Estimates from a network trained on simulations (not calculations):

Crystal, Functional, Result
P212121 Ag2GeO3(010) on Pnma YCuS2(001), ML-r2SCAN+rVV10 with HSE06 band edges, valence band offset (Ag2GeO3 relative to YCuS2) -0.39 eV
F-43m LiZnN(110) covered by Pnma Ca3SiO(100), ML-r2SCAN+rVV10 with HSE06 band edges, valence band offset (Ca3SiO relative to LiZnN) 1.52 eV